# Approximate values from a learned model (not first-principles results)

Calculations on the Ni2BiS (110) surface (I-42d) with ML-RPBE yield a sulfur adsorption energy calculated with the RPBE functional of -0.33 eV.